Predictions of a model fitted to DFT for materials that may not exist:

- melt-quenched amorphous gallium-germanium-silicon-selenium (25 at.% Ga, 41 at.% Ge, 10 at.% Si and 24 at.% Se): an ML model of a learned potential density 4.6 g/cm^3
- LaAg₄Sc (Pmmm, #47): ML-r2SCAN meta-GGA unscreened plasma frequency 4.3 eV
- LaNd2YSc4O12 (P-1, #2), Nb incorporated on the Nd sublattice: ML-DD-RSH-CAM (remark: further charges may be stable; 4f levels left out) (0/-1) charge transition level above the VBM 5.7 eV
- amorphous Si–Y–Al–O–N (17.3 at.% Si, 12.3 at.% Y, 11.5 at.% Al, 35.9 at.% O and 23 at.% N): ML-r2SCAN meta-GGA (remark: a learned potential made the glass) estimated band gap including tail states 3.4 eV
- MgV on amorphous ZrO2: ML-r2SCAN meta-GGA (remark: a learned potential made the glass; this method failed a lab check) effective workfunction Φ_eff 3.6 eV
- Zn₂Fe₃RhO₈ (R-3m, #166): ML-r²SCAN+U (remark: without LO-TO splitting) maximum zone-center phonon frequency (no LO-TO splitting) 659 cm⁻¹
- L12 Ni₃Si(110) on sulvanite-type Cu₃VSe₄(100): ML-r²SCAN+rVV10 (remark: this method failed a lab check) work of separation per unit area 2.0 J/m2
- Cs4BeCd6SiS11 (P3), at 300 K: ML-r²SCAN+rVV10 k_L (no isotope scattering) 0.5 W/mK
- melt-quenched amorphous Ca-doped Ta₂O₅ (7 cation % Ca): ML-r²SCAN with HSE06's shift (remark: a learned potential made the glass; this method failed a lab check) estimated E_Tauc 4.7 eV
- Ba8Sr6Zn3In3Pd2 (R3m): ML-r2SCAN meta-GGA estimated E_g 0.0 eV
- Sr₅Ga₂ (P6₃/m, #176): ML-r2SCAN meta-GGA estimated E_g 0.0 eV
- AlAs0.9375P0.0625/In0.5Al0.5P on GaAs(001): ML-HSE06 + spin-orbit coupling (remark: this method failed a lab check) valence band step from the second layer to the first layer 0.2 eV
- amorphous As28Se39Te22S11: ML-r²SCAN with HSE06's shift (remark: a learned potential made the glass; this method failed a lab check) estimated E_Tauc 1.1 eV
- K₈Rh₇AuO₁₆ (Cmc2₁, #36): ML-r2SCAN meta-GGA m_h* 14 m_0
- Cs₃Li₃Pb₃Se₂O₄ (Pnnm, #58), 300 K: ML-r2SCAN meta-GGA k_L (no isotope scattering) 0.8 W/mK
- spinel FeRh₂S₄: ML-r²SCAN, quasi-harmonic to first order r2SCAN-calculated average linear thermal expansivity at T = 300 K 7 10⁻⁶/K
- Ta5Na4 (P63/mcm): ML-r2SCAN meta-GGA unscreened plasma frequency 3.1 eV
- melt-quenched amorphous SiC₁.₇₃₃N₀.₆ (mass density 2.591 g cm⁻³): ML-r²SCAN+rVV10 (remark: a learned potential made the glass) elastic modulus 227 GPa
- CaSnSiF₂ (P3m1, #156): ML-r2SCAN meta-GGA E_f -2.2 eV atom⁻¹
- La₅Dy₃Bi₄P₂Se₂ (P3m1, #156): ML-HSE06 hybrid DFT (remark: 4f levels left out) estimated E_g 0.0 eV
- Li₄Be₃(PO₄)₃F (P-43n, #218), 300 K: ML-r2SCAN meta-GGA k_L (no isotope scattering) 15 W/mK
- tetragonal FePt(001) on orthorhombic Ag₂BaSnS₄(100): ML-r²SCAN+rVV10 (remark: this method failed a lab check) work of separation per unit area 2.1 J/m2
- Pr2YB2C (I222): ML-r²SCAN+rVV10 shear modulus G 31 GPa
- SnGe₃Te₄Se₄ (Pna2₁, #33), Sb_Se: ML-r²SCAN with HSE06 band edges (remark: further charges may be stable) (0/-1) charge transition level above the VBM 0.9 eV
- TiNi₂Ga in contact with CdS(10-10): ML-r2SCAN meta-GGA interface energy 0.1 J/m2
- Pt, isolated Ir solute atom: ML-r2SCAN meta-GGA enthalpy of dissolution of the solute from its elemental form 0.1 eV
- melt-quenched amorphous Ga-La-Ti-O (cation ratio Ga:La:Ti = 54:36:10): ML-r2SCAN meta-GGA (remark: a learned potential made the glass) estimated band gap including tail states 3.6 eV
- melt-quenched amorphous La-Zr-Y-Ta-O (cation ratio La:Zr:Y:Ta = 44:31:17:8): ML-r²SCAN+rVV10 (remark: a learned potential made the glass) elastic modulus 101 GPa
- Ba₂Mn₂OS₂F₂ (I4/mmm, #139), migration of the F interstitial, ion charge: -1, path: the easiest: ML-HSE06 on a learned potential's paths migration energy 0.3 eV
- amorphous Zr43Sr36Al21 oxide: ML-r²SCAN+rVV10 (remark: a learned potential made the glass) density 4.6 g/cm^3
- PdSn4 on Si(110), with segregated Bi: ML-r2SCAN meta-GGA interface energy 0.8 J/m2
- Ni₃FeSi₄ (Pm, #6): ML-r2SCAN meta-GGA electron-phonon resistivity at 300 K 22 μΩ·cm